* tetragonal Zn3P2(100)/tetragonal HfO2(001) heterointerface: ML-r2SCAN+rVV10 with HSE06 band edges valence band offset E_v(Zn3P2) − E_v(HfO2) 4.2 eV
* Mg3InAg16Au4 (space group I4mm): ML-r²SCAN plasma energy 6.6 eV
* Ga3SbAs2 (space group Imm2), (011) surface: ML-r2SCAN+rVV10 surface energy σ 0.9 J/m2
* In3AlP2As2 (space group C2): ML-r2SCAN+rVV10 bulk modulus K 69 GPa
* Ag(100)/monolayer ZrSe2 contact: ML-r2SCAN+rVV10 with HSE06 band edges (remark: this method failed a lab check) n-type Schottky barrier height 0.2 eV
* Zr2CoIrAs2 (space group Pm, No. 6), V_Ir: ML-HSE06 (remark: further charges may be stable) (0/1+) defect level above the top of the valence band 1.0 eV
* TiGa3/AlGaN2(000-1) interface: ML-r2SCAN with HSE06 band edges (remark: this method failed a lab check) n-type Schottky barrier height 1.3 eV
* Co3Ti(PO4)4 (space group Pm), at 300 K: ML-r2SCAN+U lattice thermal conductivity κ_pure of isotopically pure material 6 W/(m·K)